Formula & Space group & Method & Result \\
\hline
Mg$_8$Be$_3$CdAs$_8$ & C2/c & ML-evGW0 & estimated electronic band gap 1.8 eV \\
Hf$_3$Nb$_{15}$Co$_{42}$B$_{11}$ & Ima2 & ML-r2SCAN meta-GGA & bulk modulus B 239 GPa \\